Compound & Symmetry & Theory & Remark & Result \\
\hline
LiIn$_2$AgBr$_3$F$_2$ & Cm, No. 8 & ML-r²SCAN+rVV10 & - & hole effective mass 1.37 m_e \\
melt-quenched amorphous Hf$_{18.6}$Te$_9$Al$_{5.5}$La$_{1.4}$O$_{65.5}$ & - & ML-r²SCAN with HSE06's shift & a learned potential made the glass; this method failed a lab check & predicted Tauc gap energy E$_T$ 4.19 eV \\